We used a machine-learned model to estimate what the named method would give for every value below; these are not calculations or measurements. Some random noise has been added.

The short answer is that the ML-predicted HSE06 hybrid DFT E<sub>b</sub> for neutral defects (positive = bound) for vanadium incorporated on the Ge sublattice next to Hf incorporated on the Si sublattice in zinc-blende SiGe (F-43m, cubic, an ordered alloy) is 1.9 eV.
In ML-predicted HSE06 hybrid DFT, the stepwise interstitial binding energy associated with the tungsten interstitial bound to a vacancy decorated with three Te on adjacent substitutional sites in diamond-cubic Ge (Fd-3m) (remark: all defects neutral) is 1.54 eV.
With exchange and correlation described by ML-predicted HSE06 hybrid DFT, the E_bind (> 0 is attractive) for neutral defects for substitutional hydrogen complexed with molybdenum at an interstitial site in Si is 3.34 eV.
If you need the binding energy of the complex for neutral defects (positive means attraction) for Ca on Si's site next to interstitial H in zinc-blende SiGe (F-43m, an ordered alloy), ML-predicted HSE06 hybrid DFT gives 1.7 eV.
For the pair binding energy for neutral defects (> 0 is attractive) for the (Co_Si–Co_Si) defect complex in silicon-I, the ML-predicted HSE06 hybrid DFT value is 0.4 eV.
The short answer is that the ML-predicted HSE06 hybrid DFT E_bind (positive means attraction) for neutral pair from neutral constituents for a S_Ge-Sb_Si pair in zinc-blende Si0.5Ge0.5 (F-43m, #216, ordered alloy) is 1.4 eV.
Q: What is the ML-predicted HSE06 hybrid DFT binding energy (neutral pair from neutral constituents, positive if bound) for the complex formed by a substitutional tellurium atom and interstitial hydrogen in Si? A: 0.5 eV.
Evaluating the binding energy (positive if they attract) (between neutral defects) for the N-Nb pair (N_i–Nb_i) in Ge with ML-predicted HSE06 hybrid DFT gives about 2.5 eV.
Within ML-predicted HSE06 hybrid DFT, the binding energy (positive = bound) for neutral defects for a complex of the N interstitial and the Ni interstitial (N(i)–Ni(i)) in zincblende GeSi (F-43m, chemically ordered alloy) comes to about 2.1 eV.
